Properties predicted by machine learning.

Crystal; Space group; Theory; Remark; Result
GaAs0.4375Sb0.5625/In0.875Ga0.125As0.5P0.5 on InP(001); -; ML-HSE06 with spin–orbit coupling; this method failed a lab check; hole barrier from the first layer into the second 0.60 eV
orthorhombic In23Zn23Sr6Ba6; Fmm2; ML-r2SCAN; -; phonon-limited resistivity at 300 K 58 μΩ cm